Calculated results with some random noise added

Q: What does approximate HSE06 give for C on O's site next to P on Si's site in α-quartz SiO2 [P3221] (remark: C_O–P_Si(-1) is lower with its parts further apart; C_O–P_Si(-3) has rearranged away from the named sites; the host may rearrange around C_O–P_Si(-3); C_O–P_Si(-3) may not be converged; at or just beyond a band edge in HSE06)?
A: The -1/-3 charge-state transition energy above the VBM is 8.63 eV.

Task: estimate the approximate HSE06 result for the B_C-V_Si complex in 4H-SiC (remark: B_C–v_Si(-2) can rearrange into a lower defect; B_C–v_Si can rearrange into a lower defect).
Answer: E(-2/-3) − E_VBM 2.58 eV

Task: estimate the approximate HSE06 result for Hf on the Si sublattice in the first coordination shell of Si occupying one N site in β-Si3N4 (remark: some electrons of Hf_Si–Si_N(-3) may be the host's own).
Answer: position of the -2/-3 level above the VBM 5.49 eV

Q: What does approximate HSE06 give for a complex of Hf on the Al site and a missing Al atom in α-Al2O3?
A: The 0/-1 level relative to the VBM is 1.42 eV.

Task: estimate the approximate HSE06 result for the S-on-O substitution as a nearest neighbour of one C atom in place of a host O atom in monoclinic HfO2 (remark: C_O–S_O(+4) may not be converged; a level of C_O–S_O may be missing).
Answer: transition level above valence band (+4/+2) 2.76 eV